# Neural-network predictions for known or invented materials (not first-principles results)

[ML-r2SCAN+rVV10 with HSE06 band edges] trigonal Se(10-10)/hexagonal ZnS(10-10) [4H polytype] heterojunction: Ev(Se) - Ev(ZnS) = 0.69 eV
[ML-r2SCAN+rVV10 with HSE06 band edges] Pt(100) contact to 1L SnS2 (remark: this method failed a lab check): Schottky barrier height for electrons = 0.40 eV